At the ML-r2SCAN+rVV10 with HSE06 band edges level, the Ca (111)–ZrSiO4 (101) interface shows an electron barrier of 1.49 eV.
According to ML-r2SCAN, a-Hf0.49Al0.25Zr0.2Ti0.06O1.88 (remark: a learned potential made the glass) has a static dielectric constant of 18.0.